Machine-learning estimates, not calculations

Crystal, Functional, Ideal work of separation [J m⁻²]
Mo3Si (100)/CoPt (100) stack, ML-estimated r²SCAN+rVV10, 4.52